These calculated values have been blurred a little, so none is exact

compound, case, method, binding energy (positive if they attract) (F_O(-1) + Y_Hf(-1) → F_O–Y_Hf(-2)) [eV]
polar orthorhombic HfO2, Y at a site normally held by Hf and substitutional F on the O site side by side, approximate HSE06, 0.51